Calculated results with some random noise added

Within approximate HSE06, interstitial Zn diffusion in SiGe in F-43m (ordered zinc-blende, charge 0) is found to have a migration barrier (in all three dimensions) of 0.72 eV. The +1 state of diffusing B interstitials in zinc-blende AlAs was studied in approximate HSE06, where its migration barrier (in all three dimensions) equals 0.28 eV.